Estimates, from a fitted model

# ML-estimated enthalpy of formation [eV per atom]; ML-estimated volume per atom V₀ [Å³]
Ru3 Th1: -0.18, 17.48